ScGaRh2O6 (P21/m), (100) surface by ML-RPBE => ΔE$_{ads}$(OH) at the RPBE level 1.16 eV
AgAl$_{2}$PSe$_{2}$ (No. 119), neutral Se-site vacancy (VSe), under selenium-rich conditions by ML-r²SCAN+rVV10 => formation energy 2.66 eV
monolayer MoSi$_{2}$N$_{4}$/NbC(100) by ML-r²SCAN+rVV10 with HSE06 band edges (remark: this method failed a lab check) => n-type barrier height 0.05 eV
monolayer α-In$_{2}$Se$_{3}$ (tetrahedral In down)/As(01-12) by ML-r²SCAN+rVV10 with HSE06 band edges (remark: this method failed a lab check) => n-type barrier height 0.53 eV